Source of all values: a machine-learned model estimating the named method's output, not calculations or measurements. Some random noise has been added.

Question: For vanadium on Si's site next to Zn on Si's site in diamond cubic Si (Fd-3m), what is the pair binding energy (neutral pair from neutral constituents, positive = bound) in ML-predicted HSE06 hybrid DFT? Answer: about 1.59 eV.
Note on a vacant site bordered by two Bi and one S in substitutional positions in diamond cubic Si (No. 227) (remark: all defects neutral): total vacancy-dopant binding energy with ML-predicted HSE06 hybrid DFT is 6.4 eV.
In ML-predicted HSE06 hybrid DFT, the interstitial trapping energy associated with an extra Nb atom between lattice sites attached to a vacancy whose nearest neighbours include four Sn in Ge (germanium) (remark: all defects neutral) is 2.49 eV.
This section concerns Ta on Ge's site next to interstitial Pt in zinc-blende SiGe (F-43m, an ordered alloy), whose binding energy (positive if they attract) (between neutral defects) in ML-predicted HSE06 hybrid DFT is 2.9 eV.
With ML-predicted HSE06 hybrid DFT, the full dissociation energy (cost of separating the cluster into a vacancy and individual dopants, all neutral) for a vacancy decorated with three Sb and one Al on adjacent substitutional sites in diamond-cubic germanium is 4.91 eV.
In the case of a Sc–Au defect pair (Sc_{i}–Au_{i}) in zinc blende Si0.5Ge0.5 (atomically ordered alloy), the binding energy (positive if they attract) (between neutral defects) from ML-predicted HSE06 hybrid DFT is about 1.7 eV.
The association energy for neutral defects (positive if bound) obtained with ML-predicted HSE06 hybrid DFT for the complex formed by gallium substituting for germanium and palladium substituting for silicon in zinc-blende SiGe (ordered arrangement of the alloy atoms) is 0.6 eV.
At the ML-predicted HSE06 hybrid DFT level, the pair binding energy (neutral pair from neutral constituents, positive means attraction) for an aluminum–iron defect pair (Al_Ge–Fe_Ge) in α-Ge is about -0.26 eV.
Note on a dopant-vacancy complex of composition B4V in diamond cubic Si (Fd-3m) with the Cl_i defect attached (remark: all defects neutral): incremental interstitial binding energy with ML-predicted HSE06 hybrid DFT is 5.0 eV.
ML-predicted HSE06 hybrid DFT trapping energy (energy released when the neutral cluster binds one more neutral interstitial) for the Al interstitial added to a vacancy whose nearest neighbours include three P in Si: about 5.2 eV.
When the Bi-Hf pair (Bi_{Si}–Hf_{Ge}) in zinc-blende Si0.5Ge0.5 (an ordered alloy) is treated with ML-predicted HSE06 hybrid DFT, the pairing energy (neutral defects, energy released on pairing) is 1.4 eV.
